Learned estimates of DFT results for materials that may not exist (not calculations).

- junction between In₀.₁₂₅Ga₀.₈₇₅As₀.₆₂₅Sb₀.₃₇₅ and InP, coherently strained to (001)-oriented In₀.₂₅Ga₀.₇₅As: ML-HSE06 + spin-orbit coupling (remark: this method failed a lab check) ΔEv (first layer relative to the second layer) 0.8 eV
- junction between GaAsP (P fraction 0.875) and In₀.₇₅Al₀.₂₅As₀.₅₆₂₅P₀.₄₃₇₅, coherently strained to (001)-oriented InP: ML-HSE06 + spin-orbit coupling (remark: this method failed a lab check) ΔEv (first layer relative to the second layer) 0.3 eV
- junction between In₀.₁₂₅Al₀.₂₅Ga₀.₆₂₅Sb and InAlAs (In fraction 0.125), coherently strained to (001)-oriented In₀.₆₈₇₅Ga₀.₃₁₂₅Sb: ML-HSE06 + spin-orbit coupling (remark: this method failed a lab check) ΔEv (first layer relative to the second layer) 0.5 eV
- junction between Al₀.₁₂₅Ga₀.₈₇₅As₀.₉₃₇₅P₀.₀₆₂₅ and GaAs, coherently strained to (110)-oriented GaAs: ML-HSE06 + spin-orbit coupling (remark: this method failed a lab check) ΔEv (first layer relative to the second layer) -0.1 eV
- junction between Al₀.₁₈₇₅Ga₀.₈₁₂₅As₀.₈₇₅P₀.₁₂₅ and AlGaAs (Al fraction 0.3125), coherently strained to (001)-oriented ZnSe: ML-HSE06 + spin-orbit coupling (remark: this method failed a lab check) ΔEv (first layer relative to the second layer) 0.0 eV
- InP/Cd0.375Mg0.625Se on GaSb(001): ML-HSE06 + spin-orbit coupling (remark: this method failed a lab check) ΔEv (first layer relative to the second layer) 1.0 eV
- GaAs0.6875Sb0.3125/AlAs on In0.125Al0.875As(001): ML-HSE06 + spin-orbit coupling (remark: this method failed a lab check) ΔEv (first layer relative to the second layer) 1.0 eV
- Al0.25Ga0.75P0.1875Sb0.8125/AlAs0.5Sb0.5 on GaSb(001): ML-HSE06 + spin-orbit coupling (remark: this method failed a lab check) ΔEv (first layer relative to the second layer) 0.5 eV
- junction between ZnCdSe (Zn fraction 0.1875) and MgS₀.₃₁₂₅Se₀.₄₃₇₅Te₀.₂₅, coherently strained to (001)-oriented GaSb: ML-HSE06 + spin-orbit coupling (remark: this method failed a lab check) ΔEv (first layer relative to the second layer) 0.3 eV
- junction between MgSe and In₀.₅₆₂₅Al₀.₁₂₅Ga₀.₃₁₂₅As, coherently strained to (001)-oriented GaSb: ML-HSE06 + spin-orbit coupling (remark: this method failed a lab check) ΔEv (first layer relative to the second layer) -1.7 eV
- junction between InGaSb (In fraction 0.3125) and Al₀.₁₂₅Ga₀.₈₇₅As₀.₂₅Sb₀.₇₅, coherently strained to (001)-oriented In₀.₁₈₇₅Ga₀.₈₁₂₅Sb: ML-HSE06 + spin-orbit coupling (remark: this method failed a lab check) ΔEv (first layer relative to the second layer) 0.1 eV
- junction between ZnSTe (Te fraction 0.4375) and ZnMgSe (Zn fraction 0.75), coherently strained to (110)-oriented Ge: ML-HSE06 + spin-orbit coupling (remark: this method failed a lab check) ΔEv (first layer relative to the second layer) 0.6 eV